Estimated by a model fitted to DFT

Compound & Case & Theory & Result \\
\hline
wurtzite AlN & Mn_Al-S_N pair & surrogate HSE06 & complex binding energy for total charge -1 0.92 eV \\
monoclinic HfO2 & Li_i defect and the B_Hf substitutional defect on neighbouring sites & ML-estimated HSE06 & complex binding energy for total charge +2 1.07 eV \\